* amorphous phosphorus aluminum niobium boron oxide (P0.67Al0.15Nb0.14B0.04O2.31): ML-r2SCAN (remark: a learned potential made the glass) static dielectric constant 6.26
* amorphous Si:H (58 at.% H, density 1.704 g/cm³): ML-r2SCAN (remark: a learned potential made the glass) static dielectric constant 7.05
* amorphous tantalum silicon indium oxide (Ta0.58Si0.22In0.2O2.19): ML-r2SCAN (remark: a learned potential made the glass) static dielectric constant 13.3
* amorphous lanthanum lead hafnium silicon oxide (La0.34Pb0.29Hf0.29Si0.08O1.54): ML-r2SCAN (remark: a learned potential made the glass) static dielectric constant 20.9
* amorphous zinc indium tungsten oxide (Zn0.46In0.39W0.15O1.495): ML-r2SCAN (remark: a learned potential made the glass) static dielectric constant 16.2
* amorphous tantalum silicon lanthanum hafnium oxide (Ta0.46Si0.22La0.2Hf0.12O2.13): ML-r2SCAN (remark: a learned potential made the glass) static dielectric constant 15.3
* amorphous As-Te-S (45 at.% Te and 8 at.% S, balance As): ML-r2SCAN (remark: a learned potential made the glass) static dielectric constant 22.5
* amorphous aluminum silicon yttrium oxide (Al0.6Si0.3Y0.1O1.65): ML-r2SCAN (remark: a learned potential made the glass) static dielectric constant 7.8
* amorphous Ga80Sc10Ta10 oxide: ML-r2SCAN (remark: a learned potential made the glass) static dielectric constant 12.7
* amorphous Ti63Zn37 oxide: ML-r2SCAN (remark: a learned potential made the glass) static dielectric constant 25.6
* amorphous Se-Sb-Si (42 at.% Sb and 7 at.% Si, balance Se): ML-r2SCAN (remark: a learned potential made the glass) static dielectric constant 22.1
* amorphous H-Te (42 at.% Te, balance H, density 3.016 g/cm³): ML-r2SCAN (remark: a learned potential made the glass) static dielectric constant 18.1
* amorphous zinc gallium tin oxide (Zn0.59Ga0.21Sn0.2O1.305): ML-r2SCAN (remark: a learned potential made the glass) static dielectric constant 13.4
* amorphous Fe53La47 oxynitride with 49% N: ML-r2SCAN (remark: a learned potential made the glass) static dielectric constant 22.8
* amorphous gallium titanium niobium oxide (Ga0.64Ti0.25Nb0.11O1.735): ML-r2SCAN (remark: a learned potential made the glass) static dielectric constant 15.6
* amorphous niobium titanium silicon tungsten oxide (Nb0.6Ti0.25Si0.09W0.06O2.36): ML-r2SCAN (remark: a learned potential made the glass) static dielectric constant 20.9
* amorphous Se-Te-Sb-Ge (25 at.% Te, 14 at.% Sb and 7 at.% Ge, balance Se): ML-r2SCAN (remark: a learned potential made the glass) static dielectric constant 21.1
* amorphous As40Ge19Te41: ML-r2SCAN (remark: a learned potential made the glass) static dielectric constant 20.4
* amorphous germanium niobium oxide (Ge0.71Nb0.29O2.145): ML-r2SCAN (remark: a learned potential made the glass) static dielectric constant 8.5
* amorphous gallium tin zinc oxide (Ga0.52Sn0.36Zn0.12O1.62): ML-r2SCAN (remark: a learned potential made the glass) static dielectric constant 13.2
* amorphous Si31B10.9O18N40.1: ML-r2SCAN (remark: a learned potential made the glass) static dielectric constant 6.55
* amorphous Si57P43 oxide: ML-r2SCAN (remark: a learned potential made the glass) static dielectric constant 4.30
* amorphous Si87Al13 oxynitride with 20% N: ML-r2SCAN (remark: a learned potential made the glass) static dielectric constant 5.02
* amorphous S-Ge-Te (34 at.% Ge and 5 at.% Te, balance S): ML-r2SCAN (remark: a learned potential made the glass) static dielectric constant 7.6